| compound | symmetry | case | method | remark | result |
|---|---|---|---|---|---|
| TiMgN2(211) surface | I4_1/a | - | an ML model of the study of adsorption in HSE06+D4 (starting from r2SCAN's structures) | - | H adsorption energy (HSE06+D4) -0.97 eV |
| film of W3Co on ZrO2 | - | - | ML-r2SCAN | a learned potential made the glass; this method failed a lab check | WF_eff 4.11 eV |
| Pd4Ni2In2Mg3Y6 | Fm-3m | - | ML-r2SCAN | - | formation energy per atom -0.63 eV/atom |
| indium germanate(001) surface | C2/m | - | ML-r2SCAN+rVV10 | - | ionization potential (IP) 7.77 eV |
| Pt4CuSn3 | C2/c | - | ML-r2SCAN | - | plasma energy 4.94 eV |
| Si2CS2 | I-4m2 | C interstitial (C_i) | ML-r2SCAN with HSE06 band edges | further charges may be stable | transition level ε(0/+) measured from the VBM 0.99 eV |
| La2Ca2Si2O9(11-1) surface | P2_1/c | - | ML-r2SCAN | - | ionization potential (IP) 5.43 eV |
| Ti4KCsO9 | R3 | - | ML-r2SCAN | without LO-TO splitting | highest optical phonon frequency at Γ 873 cm-1 |